Output of a DFT surrogate (not first-principles results):

Within ML-r2SCAN+rVV10, Sr2MgBr6 [I-42m] is found to have an electron effective mass of 0.34 m0. bilayer V2AgS4 was studied in ML-r2SCAN+rVV10 (remark: this method failed a lab check), where its separation work equals 0.438 J/m2. Within ML-HSE06 with spin–orbit coupling, an In$_{0.375}$Ga$_{0.625}$As$_{0.4375}$Sb$_{0.5625}$/In$_{0.1875}$Al$_{0.8125}$As$_{0.6875}$Sb$_{0.3125}$ heterostructure, coherently strained to (001)-oriented InP (remark: this method failed a lab check) is found to have a conduction band offset ΔE$_c$ (positive if lower in In$_{0.375}$Ga$_{0.625}$As$_{0.4375}$Sb$_{0.5625}$) of 0.57 eV. Within ML-r2SCAN+rVV10 with HSE06 band edges, vanadium at the strontium position in Sr$_2$BeBiP [P$\bar{1}$, #2] (in the growth that favours it most) (remark: further charges may be stable) is found to have a defect formation enthalpy with the Fermi energy at midgap of 2.10 eV. Within ML-r2SCAN+U, FeCo$_2$Sb$_{12}$Pt$_3$ [P$\bar{6}$, #174] is found to have an estimated electronic band gap of 0.00 eV. The neutral point defect V$_{\mathrm{Mg}}$ in MgCo$_6$P$_4$ [P$\bar{6}$m2, #187] (Mg-rich) was studied in ML-r²SCAN, where its ΔE$_f$ equals 1.50 eV. Within ML-HSE, the HfSeO$_4$(116) surface [I$\bar{4}$m2, #119] (from the bulk band edges) is found to have a VBM depth below vacuum of 7.70 eV. Within ML-r2SCAN+D4, Mo3O2S4 [P-3m1] is found to have an incompressibility of 61 GPa. The point defect V$_{\mathrm{S}}$ in NaInTeS [Cc, #9] was studied in ML-r2SCAN+rVV10 with HSE06 band edges (remark: further charges may be stable), where its donor level (0/+1) above E$_v$ equals 0.63 eV. Within ML-HSE06 with spin–orbit coupling, Al0.625Ga0.375As0.3125P0.6875/AlAs0.0625P0.9375 on GaAs(110) (remark: this method failed a lab check) is found to have a conduction band offset ΔE$_c$ (positive if lower in Al$_{0.625}$Ga$_{0.375}$As$_{0.3125}$P$_{0.6875}$) of -0.28 eV. The point defect V$_{\mathrm{Ta}}$ in ordered CsTaSi$_{0.5}$Ge$_{0.5}$S$_5$ [P$\bar{1}$, #2] (in the growth that favours it most) was studied in ML-r2SCAN+rVV10 with HSE06 band edges (remark: further charges may be stable), where its defect formation enthalpy with the Fermi energy at midgap equals 1.93 eV. Within ML-r²SCAN, Ce3Au2Sb3 [P63/mmc] is found to have an estimated electronic band gap of 0.00 eV. Tb$_5$Br$_8$ [C2/m, #12] was studied in ML-HSE (remark: 4f levels left out), where its estimated electronic band gap equals 0.66 eV. Zn(10$\bar{1}$0)/monolayer Sb$_2$Te$_3$ was studied in ML-r2SCAN+rVV10, where its work of adhesion W$_{adh}$ for rigid separation equals 0.45 J/m2. Within ML-HSE, AgAlTi$_2$O$_6$ [P2$_1$/m, #11] is found to have an estimated electronic band gap of 3.49 eV. Within ML-r²SCAN, the Nb–Bi antisite pair in TiNb$_5$BiB$_6$ [P$\bar{6}$m2, #187] (charge: 0) is found to have a defect formation energy E$_{form}$ of a closely spaced antisite pair of 4.17 eV. Within ML-r2SCAN+rVV10, glassy Ge–Si–Se (33 at.% Ge, 25 at.% Si and 42 at.% Se) (remark: a learned potential made the glass) is found to have a gravimetric density of 4.09 g/cm³. Within ML-r2SCAN+rVV10, glassy Ta$_{0.66}$Zr$_{0.34}$O$_x$ (remark: a learned potential made the glass) is found to have a modulus of elasticity in tension of 104 GPa. The (011) surface of LiCo3H6Rh2 [P1] was studied in ML-r²SCAN, where its workfunction equals 4.30 eV. the PbF$_4$ bilayer was studied in ML-r2SCAN+rVV10 (remark: this method failed a lab check), where its separation work equals 0.437 J/m2. The neutral point defect V$_{\mathrm{S}}$ in graţianite (Bi$_2$MnS$_4$) (S-rich) was studied in ML-r2SCAN+rVV10, where its ΔE$_f$ equals 2.00 eV. RbGaCoSe8 [Immm] was studied in ML-r²SCAN, where its plasma energy equals 1.52 eV. The Fe–Mg antisite pair in MgIn$_2$Ga$_6$Fe$_4$ [Immm, #71] (charge: 0) was studied in ML-r²SCAN, where its defect formation energy E$_{form}$ of a closely spaced antisite pair equals 1.14 eV. Within an ML model of the study of adsorption in HSE06 (starting from r2SCAN+rVV10's structures), the Li$_3$NbSe$_4$(110) surface [Pmn2$_1$, #31] is found to have an O adsorption energy (HSE06) of 1.71 eV. AgIn$_5$S$_8$ [Pmma, #51] was studied in ML-HSE, where its estimated electronic band gap equals 1.22 eV. amorphous As49Sn3Te48 was studied in ML-r2SCAN+rVV10 (remark: a learned potential made the glass), where its gravimetric density equals 5.38 g/cm³. a Ta$_2$Si(101) (I4/mcm)/Ba$_3$P$_2$O$_8$(0001) (R$\bar{3}$m) stack was studied in ML-r2SCAN+rVV10 (remark: this method failed a lab check), where its interface separation energy equals 0.84 J/m2. Within ML-r2SCAN with HSE06 band edges, the point defect C$_{\mathrm{O}}$ in Ga$_4$SiO$_8$ [C2/m, #12] (remark: further charges may be stable) is found to have an acceptor ionization energy (-1/0) of 2.71 eV. glassy Ge–As–Te–Se (27 at.% Ge, 9 at.% As, 32 at.% Te and 32 at.% Se) was studied in ML-r2SCAN+rVV10 (remark: a learned potential made the glass), where its gravimetric density equals 4.84 g/cm³. Within ML-r2SCAN+rVV10, CaTi2O4 [Cmcm] is found to have an enthalpy of formation of -3.30 eV/atom. VNi$_3$BeB$_7$ [P6$_3$mc, #186] was studied in ML-r²SCAN, where its bulk resistivity at room temperature equals 21.7 μΩ cm. Within ML-HSE, the point defect Si$_{\mathrm{Sc}}$ in ScGa$_7$As$_8$ [F$\bar{4}$3m, #216] (remark: further charges may be stable) is found to have a donor level (0/+1) above E$_v$ of 1.38 eV.